Neural-network predictions for real and hypothetical materials (not first-principles results).

HfAlZrOxNy glass (Hf:Al:Zr = 60:28:12, O:N = 69:31) by ML-r2SCAN+rVV10 (remark: a learned potential made the glass) -> formation energy -2.93 eV/atom
amorphous Al64Mg22P14 oxide by ML-r2SCAN+rVV10 (remark: a learned potential made the glass) -> formation energy -3.07 eV/atom
B77Mo18O5 glass (2.482 g/cc) by ML-r2SCAN+rVV10 (remark: a learned potential made the glass) -> formation energy -0.05 eV/atom
amorphous Si59C35N6 at 2.650 g/cm³ by ML-r2SCAN+rVV10 (remark: a learned potential made the glass) -> formation energy 0.10 eV/atom
amorphous Al58Hf42 oxynitride with 19% N by ML-r2SCAN+rVV10 (remark: a learned potential made the glass) -> formation energy -3.03 eV/atom
amorphous Mg57Fe43 oxynitride with 15% N by ML-r2SCAN+rVV10 (remark: a learned potential made the glass) -> formation energy -2.19 eV/atom
non-crystalline La5Mo75P20 by ML-DFT-r2SCAN (remark: a learned potential made the glass) -> formation energy -0.07 eV/atom
Si0.51Al0.27Zr0.22O1.865 glass by ML-r2SCAN+rVV10 (remark: a learned potential made the glass) -> formation energy -3.15 eV/atom